Surrogate-model predictions

{"compound": "TaP (001)/MgO (100)", "method": "estimated r2SCAN+rVV10", "remark": "this method failed a lab check: work of separation", "ideal work of separation (W_sep) [J/m2]": 1.16}
{"compound": "MgCu2 (100)/Ni (111)", "method": "estimated r2SCAN+rVV10", "ideal work of separation (W_sep) [J/m2]": 3.11}
{"compound": "monoclinic Al2O3 (100)/KNbO3 (100)", "method": "estimated r2SCAN+rVV10", "ideal work of separation (W_sep) [J/m2]": 0.71}
{"compound": "Mo3Ga (110)/Sr3SiO (100)", "method": "estimated r2SCAN+rVV10", "remark": "this method failed a lab check: work of separation", "ideal work of separation (W_sep) [J/m2]": 2.36}
{"compound": "TiC (100)/TiS2 (0001)", "method": "estimated r2SCAN+rVV10", "remark": "this method failed a lab check: work of separation", "ideal work of separation (W_sep) [J/m2]": 0.78}
{"compound": "1T'-MoTe2 (001)/Tm (10-11)", "method": "estimated r2SCAN+rVV10", "ideal work of separation (W_sep) [J/m2]": 2.25}
{"compound": "Nb2AlC (0001)/PdCu3 (100)", "method": "estimated r2SCAN+rVV10", "ideal work of separation (W_sep) [J/m2]": 4.75}
{"compound": "ScAl3 (100)/NaF (100)", "method": "estimated r2SCAN+rVV10", "remark": "this method failed a lab check: work of separation", "ideal work of separation (W_sep) [J/m2]": 0.41}
{"compound": "ZrAl3 (001)/cubic ZnS (110)", "method": "estimated r2SCAN+rVV10", "remark": "this method failed a lab check: work of separation", "ideal work of separation (W_sep) [J/m2]": 1.1}
{"compound": "RuO2 (110)/SrP (10-10)", "method": "estimated r2SCAN+rVV10", "remark": "this method failed a lab check: work of separation", "ideal work of separation (W_sep) [J/m2]": 2.5}
{"compound": "Cd (0001)/CaO (001) (rock salt structure) interface", "method": "estimated r2SCAN+rVV10", "remark": "this method failed a lab check: a work of adhesion's change between two substrates", "separation work [J/m2]": 0.63}
{"compound": "Pb (001)/ScN (001) (rock salt structure) interface", "method": "estimated r2SCAN+rVV10", "remark": "this method failed its lab check", "separation work [J/m2]": 0.57}